Note: every value here is a machine-learned estimate of the named method's result; none was calculated or measured. Some random noise has been added.

[estimated r2SCAN+rVV10] The relaxed separation work (lower of the values for leaving the impurity on the film or on the substrate) for TiN (001) on ReB2 (11-20) with 8.0e14 atoms/cm² of fluorine between them (remark: this method has passed no lab check, and failed one on pairs that react) is about 1.2 J m-2.
Estimated DFT (r2SCAN) | one tin atom in place of a host Ge atom where La0.6Al0.4O1.5 meets Ge (001) (remark: an idealized interface; a learned potential made the glass) | best-site segregation energy (interface minus semiconductor interior) | 0.0 eV
Note that the estimated DFT (r2SCAN) bulk-to-interface segregation energy for an interface between NiP3 and Si (110) containing an extra carbon atom between lattice sites (remark: an idealized interface) is -1.6 eV.
Estimated r2SCAN+rVV10 puts the relaxed film-substrate work of separation for an interface holding an amount of nitrogen equivalent to 0.56 ML between Ir (111) and B-terminated TiB2 (0001) (remark: this method has passed no lab check, and failed one on pairs that react) at about 2.0 J m-2.
With estimated DFT (r2SCAN), the solute segregation energy (energy with the dopant at its preferred interface site less that with it in the semiconductor) for the Al_Si substitutional defect at the interface of Hf2Cu on Si (001) (remark: an idealized interface) is -1.3 eV.
In this work, the interfacial segregation energy for interstitial oxygen at an interface site in the Os/Si (111) stack (remark: an idealized interface) at the estimated DFT (r2SCAN) level is -0.49 eV.
When interstitial vanadium sitting between the Sb (arsenic type) film and the Ge (110) surface (remark: an idealized interface) is treated with estimated DFT (r2SCAN), the segregation energy (minimum dopant energy over interface sites minus its energy within the semiconductor) is about -0.6 eV.
As for a film of Pt3Sn (111) on InTaO4 (010) with 5.4 chlorine atoms per square nanometre at the interface (remark: not checked against measurements), the work of separation (relaxed separated slabs minus the joined interface, per unit area, with the impurity on its preferred side) with estimated DFT (r2SCAN) comes out at 0.15 J m-2.
